A fitted model's guesses for materials that may not exist.

We ran ML-r2SCAN+rVV10 on CS2 (space group C2) and found that its mean phonon frequency is 403 cm-1.